Compound & Symmetry & System & Method & Remark & Result \\
\hline
P2Se2O9 & Cc & C on O's site, in the growth that favours it most & ML-r²SCAN with HSE06 band edges & further charges may be stable & formation energy with the Fermi level at midgap 5.60 eV \\
Li3ScF6 & P21/c & interstitial F, in the growth that favours it most & ML-r²SCAN with HSE06 band edges & further charges may be stable & formation energy with the Fermi level at midgap -0.23 eV \\
NiTi11O24 & Cmmm & interstitial Ti, in the growth that favours it most & ML-r²SCAN with HSE06 band edges & further charges may be stable & formation energy with the Fermi level at midgap -0.97 eV \\
La3Sb5O12 & I-43m & Ge on Sb's site & an ML model of the study of a defect (r²SCAN, against HSE06's band edges) & further charges may be stable & defect formation energy E$_f$ (E$_F$ at midgap, most favorable chemical potentials) 1.16 eV \\